Estimates, from a fitted model

For each compound: ML-estimated lattice constant [Å]; ML-estimated formation enthalpy [eV/at.]; ML-estimated mean atomic volume [Å³ per atom]; ML-estimated bulk modulus [GPa]
K2CaHfF8 (I-4), 6.5 -3.8 14.8 46
Zr3Pd3Sb4 (I-43d), 9.2 -0.8 20 120
Mo3C2.7B6.3S22 (P-3), 8.3 -0.36 22 14
NaSiHRu (P4/nmm), 4.32 -0.31 14.3 56
Cs2KAlH6 (Fm-3m), 8.9 -0.34 19.1 18
Ti2.81Zr0.19SiC2 (P6_3/mmc), 3.10 -0.9 12.2 180
Pb0.3Sr2.7LaMn2O8 (I4/mmm), 4.21 -2.8 13.2 120
Zr2S12P7 (P-6), 9.5 -0.69 23 20